Approximate values from a learned model (not simulated directly):

Calculations on the (100) facet of Pt2Bi2Te (P2_1/m, #11) with ML-DFT (r2SCAN) yield a surface energy γ of 0.39 J m-2.
Calculations on the (001) facet of Sr3SmZn6Pd2 (I4/mmm, #139) with ML-DFT (r2SCAN) yield a surface energy γ of 0.55 J m-2.
Calculations on the (211) facet of Ta5CN4 (Amm2, #38) with ML-DFT (r2SCAN) yield a surface energy γ of 3.08 J m-2.
Calculations on the (100) surface of Nd2GeTe (I41/amd) with ML-DFT (r2SCAN) yield a surface energy γ of 0.63 J m-2.